Surrogate-model predictions

According to ML-predicted r²SCAN+rVV10, trigonal CaO2H2(0001) deposited on cubic C(110) has a work of separation per unit area of 0.48 J/m2.
At the ML-predicted r²SCAN+rVV10 level, P63/mmc GaS(0001) on P21/m TiS3(10-1) shows a work of separation per unit area of 0.29 J/m2.
According to ML-predicted r²SCAN+rVV10, cubic TiCoSb(110) deposited on cubic RbI(110) has a work of separation per unit area of 0.65 J/m2.
At the ML-predicted r²SCAN+rVV10 level, Pd(001) on YB-ended YB2(11−21) (aluminium diboride structure) (remark: this method has passed no lab check, and failed one on pairs that react) shows an interface separation energy of 4.01 J/m2.
At the ML-predicted r²SCAN+rVV10 level, tetragonal Ni3P(101) deposited on tetragonal MoSi2(101) shows a work of separation per unit area of 4.14 J/m2.
At the ML-predicted r²SCAN+rVV10 level, monoclinic As2Se3(010) deposited on cubic PbS(100) shows a work of separation per unit area of 0.33 J/m2.
According to ML-predicted r²SCAN+rVV10, tetragonal BaWO4(101) deposited on orthorhombic NaAlF4(010) has a work of separation per unit area of 0.56 J/m2.
According to ML-predicted r²SCAN+rVV10, the Ni(001)–HfSiO4(100) interface (remark: this method failed a lab check: a work of adhesion's change between two substrates) has an interface separation energy of 1.26 J/m2.
At the ML-predicted r²SCAN+rVV10 level, pyrite-type PdAs2(100) deposited on hexagonal NbAu2(11-20) shows a work of separation per unit area of 2.59 J/m2.
According to ML-predicted r²SCAN+rVV10, rutile IrO2(101) deposited on hexagonal NbB2(11-20) has a work of separation per unit area of 3.57 J/m2.
According to ML-predicted r²SCAN+rVV10, hexagonal Hf5Ge3(0001) deposited on marcasite-type NiSb2(010) has a work of separation per unit area of 2.61 J/m2.
At the ML-predicted r²SCAN+rVV10 level, tetragonal TaP(103) deposited on rhombohedral Ca2PI(0001) (remark: this method failed a lab check: work of separation) shows a work of separation per unit area of 0.23 J/m2.
At the ML-predicted r²SCAN+rVV10 level, cubic CoGa(111) deposited on fcc Al(100) shows a work of separation per unit area of 4.07 J/m2.
According to ML-predicted r²SCAN+rVV10, I4/mmm Sm2O2Te(101) on I41/amd HfSiO4(100) has a work of separation per unit area of 1.11 J/m2.
According to ML-predicted r²SCAN+rVV10, cubic SrTl(110) deposited on trigonal Ti2O(01-11) has a work of separation per unit area of 1.6 J/m2.
According to ML-predicted r²SCAN+rVV10, the Mo(110)–C54-type TiSi2(010) interface (remark: this method has passed no lab check, and failed one on pairs that react) has an interface separation energy of 4.23 J/m2.
According to ML-predicted r²SCAN+rVV10, 413 MAX phase AlTi4N3(0001) deposited on cubic MgS(100) (remark: this method failed a lab check: work of separation) has a work of separation per unit area of 1.91 J/m2.
At the ML-predicted r²SCAN+rVV10 level, hexagonal YB2(10-10) deposited on orthorhombic Ir2Si(001) shows a work of separation per unit area of 4.85 J/m2.
At the ML-predicted r²SCAN+rVV10 level, P6/mmm YCu5(0001) on Fddd Ag2SO4(001) (remark: this method failed a lab check: work of separation) shows a work of separation per unit area of 2.21 J/m2.
According to ML-predicted r²SCAN+rVV10, the Hf(0001)–PdSi(111) interface (remark: this method has passed no lab check, and failed one on pairs that react) has an interface separation energy of 3.98 J/m2.
At the ML-predicted r²SCAN+rVV10 level, perovskite KMgH3(110) deposited on perovskite CaSnO3(100) shows a work of separation per unit area of 2.34 J/m2.
At the ML-predicted r²SCAN+rVV10 level, hexagonal MgB2(10-11) deposited on orthorhombic Te2SO7(010) (remark: this method failed a lab check: work of separation) shows a work of separation per unit area of 0.69 J/m2.
At the ML-predicted r²SCAN+rVV10 level, the Na(110)–YB2(10−11) interface (remark: this method has passed no lab check, and failed one on pairs that react) shows an interface separation energy of 1.01 J/m2.
According to ML-predicted r²SCAN+rVV10, marcasite-type CuSe2(101) deposited on bcc Cs(100) has a work of separation per unit area of 1.42 J/m2.